monoclinic LaTaO$_4$(001) covered by triclinic In$_4$Sn$_3$O$_{12}$(001), lattice match 2; ML-r²SCAN+rVV10 with HSE06 band edges; valence offset (film less substrate): -0.47 eV